Predictions of a model fitted to DFT for known or invented materials (not first-principles results).

compound; symmetry; case; theory; remark; result
BaNiZnWO6; F-43m; -; ML-r2SCAN meta-GGA; -; shear modulus 64 GPa
trigonal MgI₂(0001)/tetragonal MgF₂(110) junction; -; -; ML-r2SCAN+rVV10 with HSE06 band edges; -; valence offset (film less substrate) 4.81 eV
orthorhombic AgI₄LiSr; Imma, no. 74; -; ML-r2SCAN+rVV10; -; estimated band gap 3.35 eV
cubic F₆FeTm; Fm-3m, no. 225; -; ML-HSE06 hybrid DFT; 4f levels left out; estimated band gap 5.64 eV
trigonal Ga₆Mg₃O₂₄Si₅Sr₂ (10-10); P-3, no. 147; from the bulk band edges; ML-HSE06 hybrid DFT; -; ionization energy 8.65 eV
TiHf2; P-3m1; (10-12) surface; ML-r2SCAN+rVV10; -; work function 3.74 eV
trigonal SSe₃W₂; P3m1, no. 156; -; ML-r2SCAN and r2SCAN+rVV10; -; electronic permittivity 11.7
Au with Pb in solid solution (750 K); -; -; ML-r2SCAN meta-GGA; -; free energy of segregation to grain boundaries -0.45 eV
tetragonal Cu₄Ru₈Y; I4/mmm, no. 139; neutral point defect v_Y, Y-rich; ML-r2SCAN meta-GGA; -; formation energy 4.64 eV
amorphous Se₄₅As₂₉Ge₂₆; -; -; ML-r2SCAN with HSE06's shift; "a learned potential made the glass; this method failed a lab check"; estimated Tauc gap 1.22 eV
amorphous Se₅₀Sb₁₉Te₁₆As₁₅; -; -; ML-HSE06 hybrid DFT; a learned potential made the glass; estimated gap without tail states 1.70 eV
tetragonal MgO₄Zn₂ (001); I4₁/a, no. 88; -; ML-r2SCAN meta-GGA; -; surface energy 0.90 J/m2